Every entry in this file is a machine-learned estimate of what the listed functional would return, not a calculated or measured result. Some random noise has been added.

Result for the nickel-tungsten pair (Ni_{Si}–W_{i}) in diamond cubic silicon, surrogate HSE level, E_b for neutral pair from neutral constituents (energy released on pairing): 2.2 eV.
[surrogate HSE] The total binding energy (fully separated minus clustered, neutral charge states throughout) for the ZnSe3V cluster in Ge is 7.3 eV.
For the interfacial segregation energy (energy at the preferred interface site, taking the semiconductor interior as zero) of Li at an interstitial site sitting between the PdGe (MnP type) film and the Si(111) surface (remark: an idealized interface), surrogate r²SCAN yields -0.5 eV.
Property: binding energy for neutral pair from neutral constituents (energy released on pairing); system: interstitial Na next to interstitial vanadium in alpha-SnO (P4/nmm); surrogate HSE value: about -0.61 eV.
Q: What is the surrogate r²SCAN interface segregation energy (lowest-energy interface site minus semiconductor bulk site) for N occupying one Si site at the Si(110) face beneath a layer of YC2 (remark: an idealized interface)? A: -2.2 eV.
Next is the S interstitial at the interface of Mo2C (ζ-Fe2N type) on SiGe(001) (remark: an idealized interface), where surrogate r²SCAN puts the segregation energy at about -2.40 eV.
Note on N-terminated Ta2N(-12-11) covered first with O at 5.9 atoms per nm² and then with Nb(110) (remark: not checked against measurements): work of separation after relaxation with surrogate r²SCAN is 2.7 J m⁻².
The surrogate r²SCAN solute segregation energy (energy with the dopant at its preferred interface site less that with it in the semiconductor) for an extra Mo atom between lattice sites at the interface of Si(111) with an overlayer of PtIn2 (remark: an idealized interface) is about -1.69 eV.
Checked the surrogate HSE complex binding energy (neutral pair from neutral constituents, positive if bound) for B on Si's site next to interstitial Zr in zinc-blende SiGe (F-43m, an ordered alloy) and got 1.9 eV.
Question: For a V_O-Mg_In pair in monoclinic ZnGaInO4 (P2/m, atomically ordered alloy), what is the complex binding energy (neutral defects, positive if bound) in surrogate HSE? Answer: 2.1 eV.
For one As atom in place of a host Si atom located at the Si(111)/PdGe boundary (remark: an idealized interface), the surrogate r²SCAN best-site segregation energy is about -0.7 eV.
When the Ru-Co pair (Ruᵢ–Co_Ge) in diamond-cubic Ge (Fd3̄m, no. 227) is treated with surrogate HSE, the complex binding energy (neutral defects, energy released on pairing) is 1.4 eV.
Surrogate HSE predicts the binding energy (positive if they attract) (between neutral defects) for the titanium–silver complex (Ti_i–Ag_C) in cubic diamond (C) to be about 3.7 eV.
We consider Ir(001) deposited over S at a dose of 7.9e14 cm^-2 on baddeleyite-structured ZrO2(-111) (remark: not checked against measurements), for which the surrogate r²SCAN work of separation is 0.14 J m⁻².
